{"formula": "Si₁₅H₁₄Cl₂N₂O₂", "sg": "I-42m", "xc": "ML-r²SCAN+rVV10", "cohesive energy [eV/atom]": 3.95}
{"formula": "Tl2Sn2As2P2RuS12", "sg": "P21/c", "xc": "ML-r²SCAN+rVV10", "cohesive energy [eV/atom]": 3.65}